Machine-learning estimates, not calculations

Task: estimate the surrogate HSE06 result for a V_Al-Fe_Al pair in θ-Al2O3 (C2/m, No. 12) (remark: shallow levels aren't counted).
Answer: trap level E_t − E_v (−3/−4) 5.41 eV

Task: estimate the estimated HSE06 result for interstitial Cu next to interstitial Fe in monoclinic HfO2 (P21/c) (remark: shallow levels aren't counted).
Answer: trap level E_t − E_v (+2/+1) 3.27 eV